Machine-learning estimates for known or invented materials (not simulated directly):

an ML model of a learned potential predicts that amorphous Sc48Sb36Al16 oxide has a density of 4.1 g/cm³.

ML-r2SCAN+rVV10 predicts that the (011) surface of Cs4Te2Se3O (space group Pm) has a surface energy of 0.3 J/m2.